Surrogate-model predictions for materials that may not exist.

At the ML-r²SCAN level, Ti2Mo [I4/mmm] shows a formation enthalpy of 0.0 eV atom⁻¹. According to an ML model of a dielectric-dependent hybrid with spin–orbit coupling, the interface of β-(In$_{x}$Ga$_{1-x}$)$_{2}$O$_{3}$ (x = 0.125) with β-(Al$_{x}$Ga$_{1-x}$)$_{2}$O$_{3}$ (x = 0.75), coherently strained to (001)-oriented β-Al$_{0.25}$Ga$_{1.75}$O$_{3}$ (remark: this method failed a lab check) has a VBM of β-In$_{0.25}$Ga$_{1.75}$O$_{3}$ relative to β-Al$_{1.5}$Ga$_{0.5}$O$_{3}$ of 0.3 eV. At the ML-r²SCAN level, MgZn4InGaO8 [P21/c] shows a G of 55 GPa. At the ML-r2SCAN+rVV10 with HSE06 band edges level, LiO (0001) on top of ScAlN$_{2}$ (010) [wurtzite (10-10)] shows a VBM of LiO relative to ScAlN$_{2}$ of -0.8 eV. According to ML-HSE, Ca$_{2}$Ga$_{2}$O$_{5}$ (calcium gallium oxide) [#62] has a predicted bandgap energy of 4.1 eV. At the ML-r2SCAN with HSE06's shift level, amorphous zirconium gallium silicon oxide (Ga/(Zr+Ga+Si) = 0.19, Si/(Zr+Ga+Si) = 0.05) (remark: a learned potential made the glass; this method failed a lab check) shows a predicted optical band gap (Tauc) of 5.2 eV. According to ML-r²SCAN, FeNi31 [I4/mmm] has a ρ(300 K) of 2.8 μΩ-cm. At the ML-r²SCAN level, amorphous SiO$_{2}$/HfO$_{2}$ with a mixed-oxide dipole layer (75% Sc, 25% Mg) (remark: a learned potential made the glass; this method failed a lab check; the HfO2 is largely crystalline) shows a V$_{t}$ shift of -0.19 V. According to ML-HSE, BiMgO$_{3}$ (bismuth magnesium oxide) [#14] has an ε$_{∞}$ of 5.0. At the ML-r2SCAN+rVV10 with HSE06 band edges level, Ta$_{2}$N (10$\bar{1}$0) on Gd$_{2}$O$_{3}$ (110) (remark: this method failed a lab check; 4f levels left out) shows an n-type SBH of 1.1 eV. According to ML-HSE, the (100) surface of PrLuSe3 [Pnma] (from the bulk band edges) (remark: 4f levels left out) has an ionisation energy of 6.0 eV. At the ML-r2SCAN+rVV10 level, a NdOBr (001)/AlNbO$_{4}$ (001) stack (remark: this method failed a lab check) shows a work of separation of 0.3 J/m².